# Predictions of a model fitted to DFT for possibly hypothetical materials

Nb4AlC3(0001) (P63/mmc)/SiO2(001) (P41212); ML-r2SCAN+rVV10 with HSE06 band edges (remark: this method failed a lab check); Schottky barrier Φn: 2.84 eV
SrHf(AsO4)2 (#147); ML-DFT-r2SCAN; average electron effective mass: 0.58 mₑ
Tl2Rb2ZnSb2 (R-3m); ML-r2SCAN+rVV10; predicted energy gap: 0.48 eV
GaAs–Cd0.0625Mg0.9375S0.9375Te0.0625 heterointerface, strained to GaAs (001); ML-HSE06 + spin-orbit coupling (remark: this method failed a lab check); VBO (GaAs relative to Cd0.0625Mg0.9375S0.9375Te0.0625): 1.77 eV
LaY2AlGe2 (#72); ML-r2SCAN+rVV10, quasi-harmonic to first order; r²SCAN orientation-averaged coefficient of linear thermal expansion at room temperature: 10.7 ppm/°C
LiBe2BO4 (#31); ML-DFT-HSE06; predicted energy gap: 9.61 eV
non-crystalline TaSiON (19.1 at.% Ta, 13.3 at.% Si, 54.1 at.% O and 13.5 at.% N); ML-DFT-HSE06 (remark: a learned potential made the glass); predicted bandgap energy with band tails included: 3.56 eV
Bi2Se3(0001) (R-3m) covered by LiOH(001) (P4/nmm); ML-r2SCAN+rVV10 (remark: this method failed a lab check); work of interfacial separation: 0.17 J/m²
Sc2Co9Ag3Pd4 (#4), (10-1) surface; ML-DFT-r2SCAN; E_surf: 1.61 J/m²
non-crystalline Se-Sb-Te-Si (26 at.% Sb, 13 at.% Te and 3 at.% Si, balance Se); ML-r2SCAN+rVV10 (remark: a learned potential made the glass); elastic modulus: 18.6 GPa
Mo2N on F-terminated diamond(001); ML-r2SCAN with HSE06 band edges (remark: this method failed a lab check); Schottky barrier Φn: 1.19 eV
Lu6HfSn2S3O12 (#2); ML-DFT-r2SCAN; average electron effective mass: 0.56 mₑ
GaAs0.6875P0.3125–In0.1875Al0.8125P heterointerface, strained to GaAs (110); ML-HSE06 + spin-orbit coupling (remark: this method failed a lab check); CBO (In0.1875Al0.8125P relative to GaAs0.6875P0.3125): -0.13 eV
MoTa–a-Al2O3 interface, with 2 O/nm² at the interface; ML-DFT-r2SCAN (remark: a learned potential made the glass); rigid work of separation: 2.42 J/m²
HgP6ON10 (#12); ML-r2SCAN+rVV10; average electron effective mass: 0.94 mₑ
Sn (I41/amd), dilute Ru solute; ML-DFT-r2SCAN; solution energy E_sol (elemental solute reference): 0.96 eV